Surrogate-model predictions

We ran surrogate r²SCAN+rVV10 on Fm-3m Co(100) on P63/mmc K3P(0001) (remark: this method failed a lab check: work of separation) and found that its work per unit area to separate the interface into two free surfaces is 0.53 J m⁻².

When R-3m Y2C(0001) on I41/a BaMoO4(101) is calculated with surrogate r²SCAN+rVV10 (remark: this method failed a lab check: work of separation), the work per unit area to separate the interface into two free surfaces is 1.69 J m⁻².

When FeS$_2$(100) (Pa-3) on SrZnF$_4$(001) (I4$_1$/a) is calculated with surrogate r²SCAN+rVV10, the work per unit area to separate the interface into two free surfaces is 1.15 J m⁻².

When TiW(110) (Fd-3m) [bcc (110)] on FeCo(110) (Pm-3m) is calculated with surrogate r²SCAN+rVV10, the work per unit area to separate the interface into two free surfaces is 5.43 J m⁻².

When In(101) (I4/mmm) on Po(100) (Pm-3m) is calculated with surrogate r²SCAN+rVV10, the work per unit area to separate the interface into two free surfaces is 0.75 J m⁻².

We ran surrogate r²SCAN+rVV10 on NbIr(101) (P4/mmm) on Co(10-10) (P6$_3$/mmc) and found that its work per unit area to separate the interface into two free surfaces is 4.52 J m⁻².

When Dy$_2$O$_3$(110) (Ia-3) on Cu$_3$NbS$_4$(110) (P-43m) is calculated with surrogate r²SCAN+rVV10, the work per unit area to separate the interface into two free surfaces is 0.97 J m⁻².

We ran surrogate r²SCAN+rVV10 on Sn(110) (I4$_1$/amd) on KSmS$_2$(10-11) (R-3m) (remark: this method failed a lab check: work of separation) and found that its work per unit area to separate the interface into two free surfaces is 0.49 J m⁻².

We ran surrogate r²SCAN+rVV10 on P4/mcc NbTe4(110) on I41/amd HfSiO4(101) (remark: this method failed a lab check: work of separation) and found that its work per unit area to separate the interface into two free surfaces is 0.55 J m⁻².

When TiC(100) (Fm-3m) on NiSi$_2$(111) (Fm-3m) is calculated with surrogate r²SCAN+rVV10, the work per unit area to separate the interface into two free surfaces is 1.95 J m⁻².

When a Pm(0001)/LaCrO3(100) junction is calculated with surrogate r²SCAN+rVV10 (remark: this method failed a lab check: work of separation), the work per unit area to separate the interface into two free surfaces is 2.45 J m⁻².

We ran surrogate r²SCAN+rVV10 on Fm-3m Cu(100) on Pnma HfSi(110) and found that its work per unit area to separate the interface into two free surfaces is 3.05 J m⁻².

We ran surrogate r²SCAN+rVV10 on ZrW$_2$(110) (Fd-3m) on LaNi$_2$(110) (Fd-3m) and found that its work per unit area to separate the interface into two free surfaces is 4.51 J m⁻².

When In$_6$S$_7$(101) (P2$_1$/m) on BaTiO$_3$(100) (P4mm) is calculated with surrogate r²SCAN+rVV10, the work per unit area to separate the interface into two free surfaces is 0.66 J m⁻².

We ran surrogate r²SCAN+rVV10 on Hf$_2$Si(001) (I4/mcm) on Ni$_5$Ge$_3$(100) (C2) and found that its work per unit area to separate the interface into two free surfaces is 4.94 J m⁻².

We ran surrogate r²SCAN+rVV10 on Pbcn AlTaO4(010) on R-3m CaCN2(11-20) and found that its work per unit area to separate the interface into two free surfaces is 0.86 J m⁻².